Q: What does ML-r2SCAN give for In₂Rh₆C (space group P4/mmm, tetragonal)?
A: The free-carrier plasma frequency is 3.82 eV.

Task: estimate the ML-r²SCAN, from the Fermi surface result for ZnCu₄Pt₃ (space group Immm, orthorhombic).
Answer: mean free-carrier plasma frequency ωpl 5.44 eV